Surrogate-model predictions

fcc Pt (100) deposited on hexagonal Cd (0001)
functional: ML-predicted r2SCAN+rVV10
work of separation: 3.37 J/m²

hexagonal LaGa₂ (10-11) deposited on rhombohedral PtTe (0001)
functional: ML-predicted r2SCAN+rVV10
work of separation: 1.14 J/m²

tetragonal Ti₅Te₄ (100) deposited on α-Al (111)
functional: ML-predicted r2SCAN+rVV10
work of separation: 0.58 J/m²

P6/mmm CoSn(0001) on P4/nmm ZrSiS(001)
functional: ML-predicted r2SCAN+rVV10
work of separation: 1.41 J/m²

Pm-3m Ni3Ge(110) on P42/mnm IrO2(101)
functional: ML-predicted r2SCAN+rVV10
work of separation: 3.2 J/m²

orthorhombic Pd₃Te₂ (010) deposited on orthorhombic SiS₂ (010)
functional: ML-predicted r2SCAN+rVV10
remark: this method failed a lab check: work of separation
work of separation: 0.48 J/m²

antifluorite Ir₂P (110) deposited on rhombohedral NaTmS₂ (0001)
functional: ML-predicted r2SCAN+rVV10
remark: this method failed a lab check: work of separation
work of separation: 0.47 J/m²

tetragonal InGaAs₂ (112) [zincblende (110)] deposited on spinel Mg₂GeO₄ (110)
functional: ML-predicted r2SCAN+rVV10
work of separation: 1.63 J/m²

trigonal Ti₃O (0001) deposited on trigonal Te (10-10)
functional: ML-predicted r2SCAN+rVV10
remark: this method failed a lab check: work of separation
work of separation: 3.15 J/m²

P6222 NbGe2(10-11) on Imm2 SrSi6N8(010)
functional: ML-predicted r2SCAN+rVV10
remark: this method failed a lab check: work of separation
work of separation: 1.9 J/m²

Fm-3m MgSe(100) on P-4m2 AlGaAs2(001) [zincblende (100)]
functional: ML-predicted r2SCAN+rVV10
work of separation: 0.89 J/m²

tetragonal PbTiO₃ (210) deposited on rhombohedral RbLaO₂ (0001)
functional: ML-predicted r2SCAN+rVV10
work of separation: 0.61 J/m²